Within ML-DFT (r2SCAN), H₇Mg₂Na₃ [#139] is found to have a bulk modulus B of 35 GPa. Within ML-DFT (r2SCAN), Ag₂Al₉Ca₃ [#59] is found to have a bulk modulus B of 67 GPa. Within ML-r2SCAN+rVV10, Au₂CdGeInTe₃ [#8] is found to have a bulk modulus B of 52 GPa. SrNi3Zn6 [R3m] was studied in ML-DFT (PBEsol), where its bulk modulus B equals 94 GPa.